Q: What does ML-HSE06 on a learned potential's paths give for K(i) migration in KScSi2O6 in C2/c (ion charge: 1, path: the easiest)?
A: The migration energy ΔEm is 0.71 eV.

Task: estimate the ML-HSE06 on a learned potential's paths result for Fe vacancy diffusion in Cd2Fe4Si2SeS4N3 in Pmm2 (ion charge: 1, path: the easiest).
Answer: migration energy ΔEm 1.07 eV

Q: What does ML-r²SCAN on a learned potential's paths give for O vacancy diffusion in ZnTi8O7 in Cmmm (path: the easiest)?
A: The migration energy ΔEm is 2.24 eV.

Q: What does ML-r²SCAN on a learned potential's paths give for Y migration by the interstitial mechanism in YN in F-43m (charge: 3, path: the easiest)?
A: The migration energy ΔEm is 1.52 eV.